Sr7Y3Ti7TeO28 (Amm2) by ML-PBEsol → electron-phonon resistivity at 300 K 56 uOhm cm
SrZnV2O7 (#14) by ML-r2SCAN → estimated bandgap energy 3.32 eV
Sc2WRe3 (P63/mmc) by ML-r2SCAN → plasma energy 3.80 eV
Si0.74Al0.26O0.97N0.6 glass by ML-r2SCAN (remark: a learned potential made the glass) → static relative permittivity 6.69
Sc2V3Ga4 (#92) by ML-r2SCAN → E_form -0.46 eV atom⁻¹
Ge19Sb23Te58 glass (at.%) by ML-r2SCAN+D3 (remark: a learned potential made the glass) → ΔE_f 0.01 eV atom⁻¹
Cs11UHg3Se8 (C2/m), U on Se's site by ML-r2SCAN+rVV10 with HSE06 band edges (remark: further charges may be stable) → ε(+1/0) − E_v 1.05 eV
NbN/Si(100) by ML-r2SCAN → interfacial energy 0.56 J/m²